Surrogate-model predictions

Task: estimate the ML-predicted r²SCAN result for Zn diffusing interstitially in zinc-blende aluminium arsenide [No. 216] (q = 0).
Answer: migration barrier 0.85 eV